Estimates for ideal, clean interfaces

surrogate r2SCAN+rVV10 run on ZnSnAs2(110) on top of KPrS2(10-14) finished: work of separation W_sep = 0.51 J m⁻²
surrogate r2SCAN+rVV10 run on Nb3Pt(110) on top of ZnP2(001) (remark: this method failed a lab check: work of separation) finished: work of separation W_sep = 2.36 J m⁻²
surrogate r2SCAN+rVV10 run on PtGe2(010) on top of CaGa4O7(100) (remark: this method failed a lab check: work of separation) finished: work of separation W_sep = 1.52 J m⁻²
surrogate r2SCAN+rVV10 run on Ni3B(010) on top of MgBe2N2(0001) (remark: this method failed a lab check: work of separation) finished: work of separation W_sep = 2.27 J m⁻²
surrogate r2SCAN+rVV10 run on Tb(0001) on top of rhombohedral Al2O3(0001) (remark: this method failed a lab check: work of separation) finished: work of separation W_sep = 2.27 J m⁻²
surrogate r2SCAN+rVV10 run on YIr2(111) on top of PtSn2(111) finished: work of separation W_sep = 2.55 J m⁻²
surrogate r2SCAN+rVV10 run on LaRh(001) on top of LaPt2(100) finished: work of separation W_sep = 2.52 J m⁻²
surrogate r2SCAN+rVV10 run on Nb3Sn(110) on top of Ir(111) finished: work of separation W_sep = 5.46 J m⁻²
surrogate r2SCAN+rVV10 run on P63/mmc VP(10-10) on Pm-3m LaPd3(110) finished: work of separation W_sep = 2.78 J m⁻²
surrogate r2SCAN+rVV10 run on P63/mcm Zr5Al3C(10-10) on P4/mmm FePt(001) finished: work of separation W_sep = 4.62 J m⁻²
surrogate r2SCAN+rVV10 run on RuAl(100) on top of Hf2S(0001) finished: work of separation W_sep = 6.29 J m⁻²
surrogate r2SCAN+rVV10 run on P(010) on top of monoclinic ZrO2(111) finished: work of separation W_sep = 0.31 J m⁻²
surrogate r2SCAN+rVV10 run on Ag(100) on top of ZrTe(10-11) finished: work of separation W_sep = 1.78 J m⁻²
surrogate r2SCAN+rVV10 run on Co2MnGa(100) on top of Pb2O3(10-1) (remark: this method failed a lab check: work of separation) finished: work of separation W_sep = 3.12 J m⁻²
surrogate r2SCAN+rVV10 run on CaI2(0001) on top of Zn2V2O7(110) finished: work of separation W_sep = 0.25 J m⁻²
surrogate r2SCAN+rVV10 run on Nb3S4(10-10) on top of fcc Co(110) finished: work of separation W_sep = 2.17 J m⁻²
surrogate r2SCAN+rVV10 run on Hf3Ge2(100) on top of NaF(100) (remark: this method failed a lab check: work of separation) finished: work of separation W_sep = 0.96 J m⁻²
surrogate r2SCAN+rVV10 run on Nb3Sn(100) on top of Ni(100) finished: work of separation W_sep = 3.82 J m⁻²
surrogate r2SCAN+rVV10 run on Fm-3m TbAs(100) on P63mc KSnAs(10-10) (remark: this method failed a lab check: work of separation) finished: work of separation W_sep = 0.75 J m⁻²
surrogate r2SCAN+rVV10 run on Ta2Se3(10-1) on top of Mo3Al2C(100) finished: work of separation W_sep = 1.55 J m⁻²
surrogate r2SCAN+rVV10 run on Fm-3m Co2FeAl(111) on Pm-3n Mo3Si(111) finished: work of separation W_sep = 5.42 J m⁻²
surrogate r2SCAN+rVV10 run on Fm-3m PtIn2(110) on Im-3m Fe(110) finished: work of separation W_sep = 2.95 J m⁻²
surrogate r2SCAN+rVV10 run on RuAl(100) on top of ScN(100) (remark: this method failed a lab check: work of separation) finished: work of separation W_sep = 2.82 J m⁻²
surrogate r2SCAN+rVV10 run on P21/c Pd7Se2(100) on P42/mnm RuO2(101) finished: work of separation W_sep = 1.59 J m⁻²